LuNdRhIrO6 [Cm], temperature: 300 | ML-r2SCAN meta-GGA | mean κ_lat at 300 K with no phonon–isotope scattering (r2SCAN phonon BTE) 12.7 W/(m K)
tetragonal KBa2ReO6 [I4/m], temperature: 300 | ML-r2SCAN meta-GGA | mean κ_lat at 300 K with no phonon–isotope scattering (r2SCAN phonon BTE) 0.94 W/(m K)
orthorhombic YAsO4 [Cmcm], at 300 K | ML-r2SCAN meta-GGA | lattice contribution to thermal conductivity in the isotopically pure limit 7.7 W/(m K)
cubic Mn2Bi2O7 [Fd-3m], at 300 K | ML-r2SCAN+U | lattice contribution to thermal conductivity in the isotopically pure limit 2.18 W/(m K)